Approximate values from a learned model for possibly hypothetical materials (not simulated directly).

- Ca3SiO5 [I4/mcm], P on Si's site: ML-r2SCAN with HSE06 band edges (remark: further charges may be stable) (+/0) level relative to the valence band maximum 4.69 eV
- SrCa2Al2Si2S10 [Pnma], interstitial S: ML-r2SCAN+rVV10 with HSE06 band edges (remark: further charges may be stable) (+/0) level relative to the valence band maximum 0.85 eV
- SrCdTi2O6 [C2/c, #15], interstitial hydrogen (H(i)): ML-r2SCAN with HSE06 band edges (remark: further charges may be stable) (+/0) level relative to the valence band maximum 3.83 eV
- KYC8O8 [P4/mcc, #124], potassium self-interstitial (K(i)): ML-HSE06 (remark: further charges may be stable) (+/0) level relative to the valence band maximum 3.02 eV
- CaZrO3 [Pnma, #62], fluorine-on-oxygen substitution (FO): ML-r2SCAN with HSE06 band edges (remark: further charges may be stable) (+/0) level relative to the valence band maximum 5.53 eV
- LiAlC [P4/nmm, #129], carbon self-interstitial (C(i)): ML-r2SCAN with HSE06 band edges (remark: further charges may be stable) (+/0) level relative to the valence band maximum 1.12 eV
- DyPtSb [F-43m], W on Sb's site: ML-DD-RSH-CAM (remark: further charges may be stable; 4f levels left out) (+/0) level relative to the valence band maximum 0.08 eV
- Al2Se3 [P21/c], Se on Al's site: ML-r2SCAN+rVV10 with HSE06 band edges (remark: further charges may be stable) (+/0) level relative to the valence band maximum 0.93 eV
- MgSnP2 [Pbam, #55], magnesium self-interstitial (Mg(i)): ML-DD-RSH-CAM (remark: further charges may be stable) (+/0) level relative to the valence band maximum 1.82 eV
- Ca2Al5F19 [P-1], Ca on Al's site: ML-r2SCAN with HSE06 band edges (remark: further charges may be stable) (+/0) level relative to the valence band maximum 1.34 eV
- Li2WSe4 [I-42m], interstitial Li: ML-r2SCAN+rVV10 with HSE06 band edges (remark: further charges may be stable) (+/0) level relative to the valence band maximum 1.75 eV
- La3ScO6 [Cmc2_1, #36], rhodium-on-scandium substitution (RhSc): ML-DD-RSH-CAM (remark: further charges may be stable) (+/0) level relative to the valence band maximum 2.56 eV